Estimated by a model fitted to DFT

ML-estimated HSE06 predicts that the Ge_{Si}-Crᵢ associate in 4H-SiC (P6₃mc) (remark: shallow levels aren't counted) has an ε(2+/+) − E_v of 1.01 eV.

ML-HSE06 predicts that the C_{Al}-Mg_{Al} associate in theta-Al₂O₃ (remark: shallow levels aren't counted) has an ε(2-/3-) − E_v of 6.55 eV.